Machine-learning estimates, not calculations

With ML-r2SCAN+rVV10, we obtain for orthorhombic RuB$_{2}$(001) grown on orthorhombic BaI$_{2}$(001) (remark: this method failed a lab check: work of separation) a work of separation of 1.03 J/m².
Calculations on tetragonal Nb$_{5}$Te$_{4}$(100) grown on tetragonal Ba$_{3}$SiO$_{5}$(112) with ML-r2SCAN+rVV10 (remark: this method failed a lab check: work of separation) yield a work of separation of 0.33 J/m².
With ML-r2SCAN+rVV10, we obtain for Td-WTe$_{2}$(001) grown on cubic FeCo(110) a work of separation of 1.41 J/m².
With ML-r2SCAN+rVV10, we obtain for TiAl(101) bonded to Ti-terminated PbTiO$_{3}$(100) (tetragonal perovskite type) (remark: this method failed a lab check: a work of adhesion's change between two substrates) a work of separation of 2.16 J/m².
Calculations on TiSi$_{2}$(010) [Fddd] grown on palmierite-type Sr$_{3}$V$_{2}$O$_{8}$(0001) with ML-r2SCAN+rVV10 (remark: this method failed a lab check: work of separation) yield a work of separation of 0.97 J/m².
Calculations on perovskite GdScO$_{3}$(110) grown on orthorhombic MgTi$_{2}$O$_{5}$(110) with ML-r2SCAN+rVV10 yield a work of separation of 1.8 J/m².
Calculations on P6/mmm AlB2(0001) on Fdd2 Ba3P4(010) with ML-r2SCAN+rVV10 (remark: this method failed a lab check: work of separation) yield a work of separation of 1.21 J/m².
With ML-r2SCAN+rVV10, we obtain for Pnma SrRuO3(010) on C2/c Y2MoO6(100) (remark: this method failed a lab check: work of separation) a work of separation of 1.27 J/m².
Calculations on B$_{27}$-TiB(001) grown on hexagonal NbN(10$\bar{1}$2) with ML-r2SCAN+rVV10 yield a work of separation of 6.2 J/m².
With ML-r2SCAN+rVV10, we obtain for rhombohedral NaHoS$_{2}$(10$\bar{1}$4) grown on cubic CuCl(110) a work of separation of 0.68 J/m².
Calculations on fcc Al(100) grown on hexagonal Mo$_{2}$GaC(10$\bar{1}$0) with ML-r2SCAN+rVV10 yield a work of separation of 2.13 J/m².
Calculations on Pt3Sn(111) on Nb2C(01−11) (anti-CdI2 structure) with ML-r2SCAN+rVV10 (remark: this method has passed no lab check, and failed one on pairs that react) yield a work of separation of 3.46 J/m².